Surrogate-model predictions

SiC (P63mc), interstitial Mg atoms with charge +2, 4H; ML-estimated r2SCAN; migration barrier: 2.45 eV
ZrSiO4 (I41/amd), substitutional chlorine on the oxygen sublattice next to lithium on the silicon site; surrogate HSE06 (remark: shallow levels aren't counted); thermodynamic 0/-2 level above the valence band: 2.21 eV
monoclinic HfO2, Ba_Hf-Co_i complex; ML-HSE06; binding energy associated with Ba_Hf(-2) + Co_i(0) → Ba_Hf–Co_i(-2): 0.42 eV
baddeleyite (ZrO2), Re on Zr's site next to W on Zr's site; ML-predicted HSE06; binding energy (positive if they attract) (Re_Zr(+3) + W_Zr(+2) → Re_Zr–W_Zr(+5)): -0.85 eV
rutile SnO2, P_O-Zn_Sn pair; surrogate HSE06; complex binding energy, P_O(+3) + Zn_Sn(-2) → P_O–Zn_Sn(+1): 4.07 eV
zinc-blende ZnSe, +1 state of In atom at an interstitial site; estimated r2SCAN; migration enthalpy: 1.04 eV
zircon-type HfSiO4, one Al atom in place of a host Si atom next to a single Mn interstitial; ML-HSE06; binding energy of the pair in charge state +2: 1.77 eV
tetragonal SrTiO3, C-on-O substitution next to an extra Mn atom between lattice sites; ML-estimated HSE06; pair binding energy (C_O(+6) + Mn_i(+2) → C_O–Mn_i(+8)): -0.29 eV
BAs, Pt(i) [+1], zinc-blende; ML-estimated r2SCAN; kinetic barrier to long-range diffusion: 1.21 eV
α-quartz SiO2, complex of Ba in place of one Si atom and a Li_i interstitial; ML-HSE06; binding energy (positive if they attract) (Ba_Si(+1) + Li_i(+1) → Ba_Si–Li_i(+2)): 0.35 eV
beta-Ga2O3 (C2/m), Ca in place of one Ga atom paired with a Ga vacancy; ML-HSE06; binding energy (positive if they attract) (Ca_Ga(-1) + v_Ga(0) → Ca_Ga–v_Ga(-1)): 0.73 eV
silicon, Ag on Si's site next to In on Si's site; estimated HSE06; stabilization energy of the pair in Ag_Si(0) + In_Si(-1) → Ag_Si–In_Si(-1): 0.87 eV
LaAlO3 (R-3c), Cr migration by the interstitial mechanism, rhombohedral, charge +6; ML-predicted HSE06; migration barrier: 2.82 eV
wurtzite GaN (P63mc), Hf_Ga-Co_i pair; estimated HSE06 (remark: shallow levels aren't counted); (+1/0) level measured from the valence band maximum: 3.1 eV
InGaZnO4 (P2/m), magnesium substituting for zinc next to tellurium in place of one oxygen atom, an ordered alloy; estimated HSE06 (remark: shallow levels aren't counted); ε(+2/0) referenced to the valence band edge: 1.21 eV
alpha-Al2O3 (R-3c), single Co interstitial adjacent to Ti on the Al sublattice; estimated HSE06 (remark: shallow levels aren't counted); energy of the -1/-2 transition below the conduction band bottom: 0.46 eV
wurtzite AlN, Fe_Al-Na_Al complex; ML-estimated HSE06 (remark: shallow levels aren't counted); +1/0 charge-state transition energy above the VBM: 0.51 eV
zinc-blende GaSb, fluorine on the antimony site next to a silicon atom occupying a gallium site; surrogate HSE06 (remark: shallow levels aren't counted); +1/-1 thermodynamic level (from VBM): 0.42 eV
HfZrO4 (Pc), F at an interstitial site adjacent to Mg substituting for Zr, an ordered alloy; surrogate HSE06 (remark: shallow levels aren't counted); transition level for -1/-3 relative to the VBM: 1.81 eV
β-Si3N4, Ti_Si-Zr_Si complex; ML-predicted HSE06 (remark: shallow levels aren't counted); CBM-referenced depth of ε(0/-1): 2.3 eV
In0.5Ga0.5As, with In and Ga in alternate (001) planes (the real alloy is mostly random), Fe on In's site next to interstitial F; ML-estimated HSE06; binding energy of the pair in charge state 0: 0.43 eV
bixbyite In2O3, I on O's site next to interstitial Cl; surrogate HSE06; fixed-charge binding energy (q = +2): -0.27 eV
Ge-I, substitutional Pt on the Ge site and Si at a site normally held by Ge side by side; surrogate HSE06 (remark: shallow levels aren't counted); energy of the 0/-1 transition above the valence band top: 0.47 eV
zinc-blende CdTe, C_Cd-Co_i complex; surrogate HSE06 (remark: shallow levels aren't counted); transition level above valence band (+1/0): 1.48 eV